Within ML-r²SCAN, Zn₃Pb₂Sb [Cmc2₁] is found to have an interband ε2 (0.5 eV) of 63. RhCu2Zn6 [P-62m] was studied in ML-r²SCAN, where its interband ε2 (0.5 eV) equals 91. Within ML-r²SCAN, NiAuZn₂ [Fm3̄m] is found to have an interband ε2 (0.5 eV) of 22.3. Within ML-r²SCAN, ZrMnCu₄ [F4̄3m] is found to have an interband ε2 (0.5 eV) of 72. MgFeIrSi [F-43m] was studied in ML-r²SCAN, where its interband ε2 (0.5 eV) equals 41.1. Ta2Cr3Ge [P63/mmc] was studied in ML-r²SCAN, where its interband ε2 (0.5 eV) equals 66. Ta₂Fe₃Co [R3̄m] was studied in ML-r²SCAN, where its interband ε2 (0.5 eV) equals 86. Within ML-r²SCAN, Ba₃In₂Fe₂ [Amm2] is found to have an interband ε2 (0.5 eV) of 39.6. Within ML-r²SCAN, MnGa₅Cu₁₅Pt₂ [P4/mbm] is found to have an interband ε2 (0.5 eV) of 119. Mg₃RuCo₂Sr₃ [P6̄2m] was studied in ML-r²SCAN, where its interband ε2 (0.5 eV) equals 50. Sc₈SnPdRh₅ [P4/mmm] was studied in ML-r²SCAN, where its interband ε2 (0.5 eV) equals 84. Fe7Ge8 [P2/m] was studied in ML-r²SCAN, where its interband ε2 (0.5 eV) equals 55. CaHf₃Al₈ [R3m] was studied in ML-r²SCAN, where its interband ε2 (0.5 eV) equals 55. La3Ni2In [P4/mmm] was studied in ML-r²SCAN, where its interband ε2 (0.5 eV) equals 47. Within ML-r²SCAN, LaSb₃ [Pm3̄m] is found to have an interband ε2 (0.5 eV) of 66. Within ML-r²SCAN, Fe₂Pt₃Al [C2/m] is found to have an interband ε2 (0.5 eV) of 55.